Estimates, from a fitted model

Columns: ML-estimated Young's modulus [gigapascals]; ML-estimated microhardness [GPa]; ML-estimated Debye temperature [kelvins]; ML-estimated bulk modulus [gigapascals]; ML-estimated room-temperature thermal conductivity [W/m·K]
Ti₀.₄₅₅Zr₀.₁₉₅Nb₀.₁₁V₀.₂₄C (Fm-3m, #225) | 440 30.4 780 239 17
Ni₀.₉₈₉₄Sb₀.₇₁₆Pd₀.₂₇₉₉Pt₀.₀₁₄₇ | 130 3.88 280 138 26
Os₄H₁₀Co | 170 5.8 390 157 16
Ti₂O | 270 9.6 630 191 28
MgNb₃Al₉ | 220 5.1 580 122 15
TiZrCS | 280 9.2 630 178 24
Mn6BeInN2 | 190 8.1 420 134 7.3
CrZr₄PN₄ | 300 14.6 540 204 7.8